Predictions of a model fitted to DFT:

We ran ML-r2SCAN meta-GGA on Pr2O2Te (P-3m1) and found that its shear modulus is 48.9 GPa.
We ran ML-r2SCAN+rVV10 on W(100) [Im-3m]/W(110) [Im-3m], lattice match 3 (remark: this method failed a lab check) and found that its interfacial work of separation is 6.46 J/m².
We ran ML-r2SCAN+rVV10 on two-layer InGeTe3 (remark: this method failed a lab check) and found that its work of adhesion is 0.264 J/m².
We ran an ML model of a dielectric-dependent hybrid with spin–orbit coupling on the interface of KTaxNb1−xO3 (x = 0.5) with SrZrO3 on SrTiO3(001) (remark: this method failed a lab check) and found that its valence band offset Ev(KTa0.5Nb0.5O3) − Ev(SrZrO3) is 0.24 eV.